Surrogate-model predictions for materials that may not exist (not first-principles results):

Formula & Space group & System & Method & Remark & Result \\
\hline
ordered ZnGe0.5Si0.5P2 & I-4 & Ge(Zn) & ML-r2SCAN with HSE06 band edges & further charges may be stable & trap level E_t − E_v (+/0) 1.49 eV \\
C6H6Br2O3 & C2/c & - & ML-HSE06 & - & optical permittivity ε_opt 2.85 \\
monolayer α-In2Se3 (tetrahedral In down)/Cu (110) & - & - & ML-r2SCAN+rVV10 with HSE06 band edges & this method failed a lab check & n-type barrier height 0.17 eV \\
Cd3TeSe2 & Fdd2 & Se(Cd) & ML-r2SCAN+rVV10 with HSE06 band edges & further charges may be stable & trap level E_t − E_v (0/-) 1.35 eV \\